Predictions of a model fitted to DFT for real and hypothetical materials (not simulated directly).

[ML-HSE06 + spin-orbit coupling] interface of Al0.5625Ga0.4375As0.3125Sb0.6875 with In0.5625Al0.4375As, coherently strained to (001)-oriented InAs (remark: this method failed a lab check): valence band step from In0.5625Al0.4375As to Al0.5625Ga0.4375As0.3125Sb0.6875 = 0.39 eV
[ML-r2SCAN+rVV10] monoclinic C6H16Cl2N2 (P2_1/c): formation energy = -0.33 eV/atom
[ML-DFT (r2SCAN)] orthorhombic Au5SrZn2 (Immm): estimated VBM–CBM gap = 0.00 eV
[ML-r2SCAN+rVV10] 1T-TaSe2/1L antimony telluride contact: unrelaxed work of separation W_sep = 0.29 J/m^2
[ML-r2SCAN+rVV10] MnSnSe3 (P21/m): formation energy = -0.57 eV/atom
[ML-r2SCAN+rVV10] stack of two Nb2GeTe4 monolayers (remark: this method failed a lab check): interlayer separation energy = 0.328 J/m^2
[ML-DFT (r2SCAN)] rhombohedral B2O6RaSn (R-3): static k value = 9.8
[ML-r2SCAN+rVV10] In2CdBr4 (P-42m): average electron effective mass = 0.59 m₀
[ML-DFT (r2SCAN)] Ru(Br) alloy at 700 K: grain boundary segregation free energy = -1.56 eV
[ML-r2SCAN+rVV10] AgInSiS4 (I-4) (remark: without LO-TO splitting): ω_max(Γ) = 524 cm-1
[ML-r2SCAN, quasi-harmonic to first order] rhombohedral As4Hf3Na (R-3m): mean linear thermal expansion coefficient at 300 K from r2SCAN = 13.0 10⁻⁶/K
[ML-r2SCAN+rVV10 with HSE06 band edges] lead(111)/1L MoSSe (Se side down) contact (remark: this method failed a lab check): n-type SBH = 0.60 eV
[ML-DFT (r2SCAN)] tetragonal La2PrSi2 (I4/mmm): plasma energy ħω_p = 2.63 eV
[ML-HSE06 + spin-orbit coupling] interface of In0.6875Ga0.3125As with Hg0.125Zn0.125Cd0.3125Mg0.4375Se, coherently strained to (001)-oriented AlAs0.4375Sb0.5625 (remark: this method failed a lab check): conduction band step from In0.6875Ga0.3125As to Hg0.125Zn0.125Cd0.3125Mg0.4375Se = 0.49 eV
[ML-DFT (r2SCAN)] a-Si0.63La0.37O1.275N0.36 (remark: a learned potential made the glass): estimated gap with tail states = 3.49 eV
[ML-r2SCAN+rVV10] Pnma Ca2Si(001) on R-3m KPrO2(10-14), fit 2 (remark: this method failed a lab check): work of interfacial separation = 0.76 J/m^2
[ML-hybrid DFT (HSE06)] Sr6Ni(GeN2)2N3 (P21212), (010) surface, from the bulk band edges: ionization potential (IP) = 2.85 eV
[ML-r2SCAN+rVV10 with HSE06 band edges] tetragonal AgAlCd2Te4 (I-42m), Al-site Si (Si_Al) (remark: further charges may be stable): charge-state transition level (0/-1) referenced to the VBM = 1.60 eV
[ML-r2SCAN+rVV10] SnSiTe (P4/nmm) (remark: without LO-TO splitting): ω_max(Γ) = 354 cm-1
[ML-DFT (r2SCAN)] orthorhombic Hf3OTh3 (Cmcm), neutral vacant O site (Va_O), O-rich: ΔEf = 6.25 eV
[ML-DFT (r2SCAN)] ZnNiO2 (Pmn21), (101) surface: surface energy σ = 1.20 J/m^2
[ML-r2SCAN+rVV10] a-Si0.55Y0.45O1.142N0.422 (remark: a learned potential made the glass): density = 3.96 g/cc
[ML-r2SCAN+rVV10] rhombohedral Ga19P4Sb15(10-11) slab (R3): ionization potential (IP) = 4.87 eV
[ML-r2SCAN with HSE06 band edges] silicon(110)/LaPt5 interface, with S segregation (remark: this method failed a lab check): n-type SBH = 0.55 eV